AgFe2Cu (#40) was studied in ML-r2SCAN meta-GGA, where its Poisson ratio equals 0.353.
Ba5P2OS (#36) was studied in ML-r2SCAN+rVV10, where its predicted gap slope with log volume equals 1.23 eV.
Within ML-r2SCAN+U, Nb11VO24 (#25) is found to have a hole density of states mass of 4.7 m_e.
Within ML-r2SCAN meta-GGA, CoZnGa (#129) is found to have a reflectance (650 nm) of 52.9 %.
BaNbCdAsO7 (#74) was studied in ML-r2SCAN meta-GGA, where its electron Frohlich coupling equals 2.54.
Ca2GdSbO6 (P21/c) was studied in ML-r2SCAN+U and HSE06, where its reflectance below the gap equals 0.096.
Within ML-r2SCAN meta-GGA, Mg3NdP3 (P213) (at 300 K) is found to have a median lifetime (heat carriers) of 9.9 ps.
TiVMoRh (#99) was studied in ML-r2SCAN meta-GGA, where its resistivity times mean free path equals 21.6 ×10⁻¹⁶ Ω m².